Q: What does ML-HSE06 give for CaSn<sub>3</sub>S<sub>4</sub> (space group R3, No. 146)?
A: The predicted bandgap energy is 1.53 eV.